Surrogate-model predictions

crystal & symmetry & system & method & remark & result \\
\hline
CdTe & - & Au atom at an interstitial site in the +1 charge state, zinc-blende & surrogate r2SCAN & - & long-range migration barrier 0.53 eV \\
α-quartz SiO2 & - & F on O's site next to Fe on Si's site & estimated HSE06 & - & neutral binding energy 5.48 eV \\
C-type Sc2O3 & - & complex of a hafnium atom occupying a scandium site and substitutional silicon on the scandium sublattice & ML-estimated HSE06 & - & binding energy (positive if they attract) (Hf_Sc(-1) + Si_Sc(-1) → Hf_Sc–Si_Sc(-2)) 0.3 eV \\
wurtzite AlN & - & complex of a boron atom occupying an aluminum site and interstitial carbon & ML-estimated HSE06 & - & binding energy (positive if they attract) (B_Al(0) + C_i(+4) → B_Al–C_i(+4)) 2.31 eV \\
α-SnO & P4/nmm & N_O-Si_Sn complex & ML-HSE06 & - & neutral binding energy 0.29 eV \\
rhombohedral LaAlO3 & R-3c & substitutional Si on the La sublattice paired with a Zn atom occupying a La site & estimated HSE06 & - & charge-conserving binding energy for Si_La(-1) + Zn_La(-1) → Si_La–Zn_La(-2) 0.49 eV \\
3C-SiC & - & F_Si + V_Si complex in the -1 charge state & ML-r2SCAN & - & activation energy for migration 5 eV \\
HfO2 & - & -5 state of the B_Hf-V_Hf pair, monoclinic & ML-predicted HSE06 & - & migration barrier 2.22 eV \\
monoclinic ZrO2 & P21/c & first-neighbour pair formed by one Se atom in place of a host O atom and F at an interstitial site & surrogate HSE06 & shallow levels aren't counted & CBM-referenced depth of ε(+3/+2) 4.06 eV \\
Cu2O & - & +4 state of Ti(i), cuprite & estimated r2SCAN & - & migration barrier 0.83 eV \\
beta-Si3N4 & - & P on Si's site next to Ta on Si's site & ML-HSE06 & shallow levels aren't counted & ε(-3/-4) referenced to the valence band edge 5.45 eV \\
BN & F-43m & complex of Y on the B sublattice and an extra K atom between lattice sites at nearest-neighbour separation & ML-HSE06 & - & reaction energy gain for Y_B(0) + K_i(+1) + 2 e⁻ → Y_B–K_i(-1) 0.82 eV \\
zircon, ZrSiO4 & - & interstitial As [-1] & ML-estimated r2SCAN & - & activation energy for migration 0.65 eV \\
SiGe, ordered as zinc blende (the real alloy is random) & - & interstitial Co next to interstitial H & surrogate HSE06 & shallow levels aren't counted & transition level for +2/0 relative to the VBM 0.03 eV \\
silicon & - & Te substituting for Si next to an extra, interstitial Na atom & ML-estimated HSE06 & shallow levels aren't counted & ε(+2/+1) − E_V 0.36 eV \\
zinc-blende GaAs & - & complex of Cl on the As site and substitutional Zn on the Ga sublattice & surrogate HSE06 & - & binding energy at E_F = the valence band's top 1.01 eV \\
MoS$_2$ & P6$_3$/mmc, No. 194 & vanadium hopping between interstitial positions, bulk 2H, neutral & surrogate r²SCAN & - & migration barrier 1.34 eV \\
hexagonal La2O3 & P-3m1 & Re on La's site next to Sr on La's site & ML-predicted HSE06 & - & neutral-state association energy 3.6 eV \\
Si2N2O & Cmc21 & Li on the Si sublattice directly beside one Be atom in place of a host Si atom & surrogate HSE06 & - & binding energy with pair and constituents neutral 1.96 eV \\
crystalline InGaZnO4, with Ga and Zn ordered in rows & - & first-neighbour pair formed by the Li interstitial and the Be_In substitutional defect & surrogate HSE06 & shallow levels aren't counted & ε(+2/+1) above the valence band maximum 0.03 eV \\
ZnO & - & Re_int(+3), wurtzite & ML-r2SCAN & - & kinetic barrier to long-range diffusion 1.27 eV \\
bixbyite In2O3 & Ia-3 & 1NN complex of Si at a site normally held by O with substitutional Zr on the In site & surrogate HSE06 & shallow levels aren't counted & thermodynamic charge transition level (+7/+5) from the valence band 1.04 eV \\
Hf0.5Zr0.5O2 in hafnia's polar orthorhombic form, with Hf and Zr in alternate (001) planes & - & P in place of one O atom paired with Sc substituting for Hf & ML-estimated HSE06 & shallow levels aren't counted & ε(+6/+4) measured down from the conduction band edge 4.05 eV \\
GaSb & F-43m & mobile interstitial Hf, q = +1, zinc-blende & estimated r2SCAN & - & activation energy for migration 1.73 eV \\